At the ML-r²SCAN+U and HSE06 level, MnScSbO6 [P42nm] shows a maximum e31,f of 0.170 C/m2.